Surrogate-model predictions

Calculations on Pm-3m SrTiO3(110) on R-3m Sr3V2O8(01-12) with surrogate r2SCAN+rVV10 yield a work of separation (WoS) of 1.3 J/m2.
With surrogate r2SCAN+rVV10, we obtain for monoclinic HgCdO2(100) covered by orthorhombic MoP2(010) (remark: this method failed a lab check: work of separation) a work of separation (WoS) of 1.55 J/m2.
Calculations on α2-Ti3Al(10-10) covered by hexagonal Dy(10-10) with surrogate r2SCAN+rVV10 yield a work of separation (WoS) of 2.86 J/m2.
With surrogate r2SCAN+rVV10, we obtain for Pm-3m ScPd3(111) on I41/amd Sn(100) a work of separation (WoS) of 2.41 J/m2.
With surrogate r2SCAN+rVV10, we obtain for tetragonal AcOCl(001) covered by hexagonal WC(11-20) (remark: this method failed a lab check: work of separation) a work of separation (WoS) of 0.67 J/m2.
Calculations on cubic FeSi(100) covered by cubic NbN(100) with surrogate r2SCAN+rVV10 (remark: this method failed a lab check: work of separation) yield a work of separation (WoS) of 3.58 J/m2.
With surrogate r2SCAN+rVV10, we obtain for P42/mnm TaO2(101) on P42/mnm IrO2(100) a work of separation (WoS) of 3.45 J/m2.
With surrogate r2SCAN+rVV10, we obtain for Fm-3m Pt(110) on P4/mmm K2PdCl4(100) (remark: this method failed a lab check: work of separation) a work of separation (WoS) of 0.87 J/m2.